Estimated by a model fitted to DFT

[estimated HSE06] silicon, single As atom replacing Si as a nearest neighbour of Co at an interstitial site: binding energy (positive if they attract) (As_Si(+1) + Co_i(0) → As_Si–Co_i(+1)) = -0.08 eV
[estimated HSE06] alpha-Al2O3, F replacing an O atom next to In in place of one Al atom: binding energy (positive if they attract) (F_O(-1) + In_Al(0) → F_O–In_Al(-1)) = 2.01 eV